O4RuSi (P-42_1m, no. 113) | ML-r²SCAN | static relative permittivity: 19.8
Cl2MgO6 (P2_1, no. 4) | ML-r²SCAN | static relative permittivity: 4.69